Approximate values from a learned model for known or invented materials

crystal & symmetry & case & method & remark & result \\
\hline
As1 Ni1 O8 P2 & #11 & - & ML-r²SCAN+U & - & rigidity modulus 34.3 GPa \\
TiOsIr2 & P4/mmm & (100) surface & ML-r²SCAN & - & surface energy σ 3.03 J m⁻² \\
(001)-oriented Al1 Cu1 La1 surface & #14 & - & ML-r²SCAN & - & vacuum work function 3.29 eV \\
Al0.3125Ga0.6875As0.75Sb0.25/In0.1875Ga0.8125As0.5Sb0.5 on AlP(001) & - & - & ML-HSE06+SOC & this method failed a lab check & conduction-band offset (In0.1875Ga0.8125As0.5Sb0.5 minus Al0.3125Ga0.6875As0.75Sb0.25) -0.23 eV \\
BaZrO3/Ba0.5Pb0.5Zr0.75Hf0.25O3 on SrTiO3(001) & - & - & an ML model of a dielectric-dependent hybrid+SOC & this method failed a lab check & conduction-band offset (Ba0.5Pb0.5Zr0.75Hf0.25O3 minus BaZrO3) -0.41 eV \\
As5 O12 Tm3 & #53 & vacancy on the O sublattice & ML-DD-RSH-CAM & further charges may be stable; 4f levels left out & trap level E_t − E_v (0/-1) 4.31 eV \\
orthorhombic yttrium orthoaluminate (110) covered by cubic scandium trialuminide (100) & - & - & ML-r²SCAN+rVV10 with HSE06 band edges & this method failed a lab check & n-SBH 2.74 eV \\
C1 Si1 & #186 & Ga-for-Si substitution & an ML model of the study of a defect (r²SCAN, against HSE06's band edges) & further charges may be stable & E_form (mid-gap Fermi level, growth conditions favoring the defect) 1.18 eV \\